These calculated values have been blurred a little, so none is exact

We ran approximate HSE06 on the W_Hf-H_i complex in monoclinic HfO2 and found that its binding energy of the pair in charge state +2 is -0.04 eV.